# ML estimates for known or invented materials

| compound | symmetry | method | result |
|---|---|---|---|
| orthorhombic Ti₃W₂NiZn₃ | Cmcm | ML-r2SCAN, from the Fermi surface | mean free-carrier plasma frequency ω_pl 3.2 eV |
| Ba4SrAu | P21/m | ML-r2SCAN | plasma energy 1.5 eV |
| tetragonal Y₂YbCaAg | P4/mmm | ML-r2SCAN | plasma energy 2.2 eV |
| trigonal Sc₄GeTe₄ | P-3m1 | ML-r2SCAN | plasma energy 1.5 eV |